{"formula": "MoRh2Ni", "sg": "I4/mmm", "xc": "ML-DFT-r2SCAN", "E_form [eV per atom]": -0.2}